Surrogate-model predictions

We ran ML-estimated HSE06 on the C_N-Nb_Ga complex in wurtzite GaN and found that its binding energy for all-neutral constituents is 2.71 eV.
We ran ML-predicted HSE06 on a Ge atom occupying a Mo site paired with an extra, interstitial N atom in 2H-MoS2 (space group P63/mmc) and found that its energy gain upon Ge_Mo(-1) + N_i(0) → Ge_Mo–N_i(-1) is 1.28 eV.
When the V_Si defect next to substitutional Se on the N site in β-Si3N4 is calculated with estimated HSE06, the binding energy (positive if they attract) (Fermi level at the conduction band's bottom) is 2.23 eV.
When Y at a site normally held by Zr in the first coordination shell of the Fe interstitial in monoclinic ZrO2 (space group P21/c) is calculated with ML-HSE06, the fixed-charge binding energy for Y_Zr(-1) + Fe_i(-1) → Y_Zr–Fe_i(-2) is 0.08 eV.
We ran ML-HSE06 on the C_i-Si_i complex in alpha-quartz SiO2 (space group P3221) and found that its E_B (neutral) is 4.74 eV.
When Sc occupying one Hf site and P occupying one Hf site side by side in ferroelectric orthorhombic HfO2 is calculated with ML-predicted HSE06, the binding energy (positive if they attract) (between neutral defects) is 4.12 eV.
When C on the P site next to interstitial Cr in zinc-blende InP is calculated with ML-predicted HSE06, the binding energy (positive if they attract) (C_P(-1) + Cr_i(+1) → C_P–Cr_i(0)) is 0.66 eV.
We ran ML-HSE06 on Ti on Ga's site next to interstitial Li in β-Ga2O3 and found that its binding energy of the neutral pair is 0.03 eV.